# Output of a DFT surrogate for known or invented materials

Q: What does ML-r2SCAN give for natroxalate (Na2C2O4)?
A: The absolute infrared intensity of the most intense band is 1302 km/mol.

Q: What does ML-r2SCAN give for KCdMg2(AlO3)2F (space group P-31c)?
A: The absolute infrared intensity of the most intense band is 2500 km/mol.

Q: What does ML-r2SCAN give for ZrAgIn intermetallic (space group F-43m)?
A: The absolute infrared intensity of the most intense band is 527 km/mol.

Q: What does ML-r2SCAN give for BaCaAg2P2 (space group P-3m1)?
A: The absolute infrared intensity of the most intense band is 1512 km/mol.